Calculated results with some random noise added

Crystal	Symmetry	System	Functional	Remark	Result
monoclinic HfO2	P21/c	Y substituting for Hf next to the N-on-O substitution	approximate HSE06	N_O(+5) may not be converged	binding energy (attraction positive) for N_O(+5) + Y_Hf(-1) → N_O–Y_Hf(+4) 1.5 eV
hexagonal GaN	-	hydrogen atom at an interstitial site beside substitutional tin on the gallium sublattice	approximate HSE06	-	transition level above valence band (+2/0) 2.33 eV
hexagonal La2O3	-	single Si atom replacing La directly beside H at an interstitial site	approximate HSE06	-	Fermi-level-dependent binding energy at the conduction band's bottom -0.13 eV
C	Fd-3m	S at a site normally held by C paired with S on the C sublattice at nearest-neighbour distance	approximate HSE06	-	stabilization energy of the pair in S_C(0) + S_C(+1) → S_C–S_C(+1) 1.2 eV
bixbyite Y2O3	-	N_O-Si_Y pair	approximate HSE06	-	binding energy (positive if they attract) (N_O(-1) + Si_Y(+1) → N_O–Si_Y(0)) 0.62 eV
hafnon, HfSiO4	-	Al on Si's site next to Ti on Hf's site	approximate HSE06	-	location of ε(0/-1) above the valence band edge 0.45 eV
wurtzite BeO	-	complex of B replacing a Be atom and a F_O substitution	approximate HSE06	B_Be–F_O can rearrange into a lower defect	binding energy associated with B_Be(-1) + F_O(+1) → B_Be–F_O(0) 2.03 eV
diamond cubic Si	Fd-3m	1NN complex of one Te atom in place of a host Si atom with one S atom in place of a host Si atom	approximate HSE06	-	thermodynamic +1/0 level above the valence band 0.94 eV
BN	F-43m	single N vacancy and one C atom in place of a host B atom side by side	approximate HSE06	C_B–v_N can rearrange into a lower defect; at or just beyond a band edge in HSE06	+3/+2 charge-state transition energy above the VBM 0.66 eV
HfZrO4	Pc	Al on the Hf site, an ordered alloy	approximate HSE06	-	E(0/-1) − E_VBM 1.49 eV
rhombohedral LaAlO3	R-3c	Ca_La substitutional defect with a vacancy left by a missing La atom as its nearest neighbour	approximate HSE06	Ca_La–v_La(-4) may not be converged	binding energy at E_F = the conduction band's bottom -0.44 eV
α-Ge	-	substitutional Ga on the Ge sublattice paired with an extra, interstitial F atom	approximate HSE06	-	binding energy (positive if they attract) (Fermi level at mid-gap) 0.34 eV
ZrO2	-	diffusing H interstitials [+1], tetragonal	approximate HSE06	-	migration barrier (in all three dimensions) 0.54 eV
4H-SiC	-	vacancy of Si next to interstitial H	approximate HSE06	v_Si–H_i can rearrange into a lower defect; v_Si can rearrange into a lower defect	association energy for v_Si(0) + H_i(-1) → v_Si–H_i(-1) 4.94 eV
rutile TiO2	P42/mnm	nearest-neighbour configuration of a single Nb atom replacing Ti and the Mg-on-Ti substitution	approximate HSE06	sensitive to the host's soft mode	binding energy (attraction positive) for Mg_Ti(-2) + Nb_Ti(+1) → Mg_Ti–Nb_Ti(-1) -0.2 eV
zinc-blende GaSb	F-43m	empty Ga lattice site and the Si_Sb substitutional defect on neighbouring sites	approximate HSE06	Si_Sb–v_Ga can rearrange into a lower defect	charge-neutral pair binding energy 0.43 eV